ordered Sn0.75Ge0.25Te (R3m) / ML-r2SCAN and r2SCAN+rVV10 / static dielectric constant κ 110
Ce3(PO4)4 (P-1) / ML-r2SCAN+U and HSE06 / static dielectric constant κ 12.6
Na2La4Mg2ZrSi4O19 (C2/c) / ML-DFT (r2SCAN) / static dielectric constant κ 16.6
Li8SF6 (R-3) / ML-DFT (r2SCAN) / static dielectric constant κ 8.6
Sc2Ti3In2O12 (P21/c) / ML-hybrid DFT (HSE06) / static dielectric constant κ 34.8
BaMn(BO3)2 (R-3) / ML-r2SCAN+U and HSE06 / static dielectric constant κ 11.4
K3Rb3TbScBi4S12 (P-1) / ML-DFT (r2SCAN) / static dielectric constant κ 26.9
ordered Hf0.5Ti0.5Zn2GeN4 (P63mc) / ML-DFT (r2SCAN) / static dielectric constant κ 13.6
Li6ZrW4Cl2O16 (Pnc2) / ML-DFT (r2SCAN) / static dielectric constant κ 13.1
strontium aluminate (P21/c) / ML-DFT (r2SCAN) / static dielectric constant κ 9.6
MgPo (P63mc) / ML-HSEsol / static dielectric constant κ 8.4
Si4Sn4Ge3Se18 (P2/c) / ML-r2SCAN and r2SCAN+rVV10 / static dielectric constant κ 17.0
Bi2Cd3S2Cl8 (P-1) / ML-r2SCAN and r2SCAN+rVV10 / static dielectric constant κ 12.9
ordered Ba0.5Sr0.5LuMgF7 (P21/c) / ML-DFT (r2SCAN) / static dielectric constant κ 8.8
TaVO4 (I41md) / ML-PBEsol+U / static dielectric constant κ 48.3
BaBeSnS4 (Ama2) / ML-r2SCAN+rVV10 / static dielectric constant κ 8.8
MgNb4O8 (R-3m) / ML-r2SCAN+U and HSE06 / static dielectric constant κ 15.5
AgAlH4P4O14 (P21/c) / ML-r2SCAN and r2SCAN+rVV10 / static dielectric constant κ 5.90
AuCl3 (R-3) / ML-r2SCAN+U+rVV10 and HSE06 / static dielectric constant κ 5.85
MgV2O5 (Cmcm) / ML-PBEsol+U / static dielectric constant κ 8.4
La2Hf2O5S2 (I4/mmm) / ML-DFT (r2SCAN) / static dielectric constant κ 15.7
Al2TeSe4 (R-3) / ML-DFT (r2SCAN) / static dielectric constant κ 14.5
germanium nitride (I-43d) / ML-DFT (r2SCAN) / static dielectric constant κ 10.8
C2H8FN4O4P (Cc) / ML-r2SCAN and r2SCAN+rVV10 / static dielectric constant κ 4.22
Sn(HF2)F3 (C2/c) / ML-r2SCAN and r2SCAN+rVV10 / static dielectric constant κ 4.93
H6SiC3ONF5 (Pnma) / ML-DFT (r2SCAN) / static dielectric constant κ 3.69
gadolinium oxyselenide (I4/mmm) / ML-r2SCAN, with HSE06's ε∞ / static dielectric constant κ 22.4
Cd2SiS4 (I-4) / ML-B3LYP / static dielectric constant κ 8.7
SrCu23O24 (P-1) / ML-r2SCAN+U and HSE06 / static dielectric constant κ 10.1
Zn3BeO4 (I-42m) / ML-PBE0 / static dielectric constant κ 8.3
Si2SeS2 (C2/m) / ML-r2SCAN and r2SCAN+rVV10 / static dielectric constant κ 6.02
MgInGaSeS3 (P1) / ML-DFT (r2SCAN) / static dielectric constant κ 8.2